Approximate values from a learned model for materials that may not exist (not calculations)

TaBO₄(100) deposited on CuGaS₂(110); ML-r2SCAN+rVV10 with HSE06 band edges; valence band offset (TaBO₄ relative to CuGaS₂) -3.02 eV
R-3m KLaO2(10-14) on Fm-3m YN(100); ML-r2SCAN+rVV10 with HSE06 band edges; valence band offset (KLaO₂ relative to YN) -2.22 eV
KMgF₃(100) deposited on AlP(100), coincidence cell 2; ML-r2SCAN+rVV10 with HSE06 band edges; valence band offset (KMgF₃ relative to AlP) -4.92 eV
MgS(100) deposited on cubic C(111), coincidence cell 4; ML-r2SCAN+rVV10 with HSE06 band edges; valence band offset (MgS relative to C) -1.33 eV
InGaP₂(112) [zincblende (110)] deposited on NaMgF₃(001); ML-r2SCAN+rVV10 with HSE06 band edges; valence band offset (InGaP₂ relative to NaMgF₃) 5.91 eV
LaSF(001) deposited on Th₃P₄(100); ML-r2SCAN+rVV10 with HSE06 band edges; valence band offset (LaSF relative to Th₃P₄) -2.09 eV
Fm-3m SrF2(111) on P3121 GaPO4(10-12); ML-r2SCAN+rVV10 with HSE06 band edges; valence band offset (SrF₂ relative to GaPO₄) -0.67 eV
NaBiO₃(0001) deposited on Au₂O₃(110); ML-r2SCAN+rVV10 with HSE06 band edges; valence band offset (NaBiO₃ relative to Au₂O₃) -1.58 eV
KZnF₃(110) deposited on LiB₃O₅(210); ML-r2SCAN+rVV10 with HSE06 band edges; valence band offset (KZnF₃ relative to LiB₃O₅) -0.37 eV
CuAlTe₂(110) deposited on LiRhO₂(101̄4); ML-r2SCAN+rVV10 with HSE06 band edges; valence band offset (CuAlTe₂ relative to LiRhO₂) 1.03 eV
AlP(110) deposited on Ba₂ZrO₄(001), coincidence cell 2; ML-r2SCAN+rVV10 with HSE06 band edges; valence band offset (AlP relative to Ba₂ZrO₄) 1.44 eV
MgO(100) deposited on CsICl₂(123̄2); ML-r2SCAN+rVV10 with HSE06 band edges; valence band offset (MgO relative to CsICl₂) 0.77 eV
NaF(100) deposited on Sr₄As₂O(001); ML-r2SCAN+rVV10 with HSE06 band edges; valence band offset (NaF relative to Sr₄As₂O) -5.74 eV
I41/a HfGeO4(001) on Fm-3m NaBr(100); ML-r2SCAN+rVV10 with HSE06 band edges; valence band offset (HfGeO₄ relative to NaBr) -1.66 eV
hexagonal Si₃N₄(112̄0) deposited on CaTe(100); ML-r2SCAN+rVV10 with HSE06 band edges; valence band offset (Si₃N₄ relative to CaTe) -2.16 eV
CaPtO₃(010) deposited on ZrSe₂(0001); ML-r2SCAN+rVV10 with HSE06 band edges; valence band offset (CaPtO₃ relative to ZrSe₂) -0.46 eV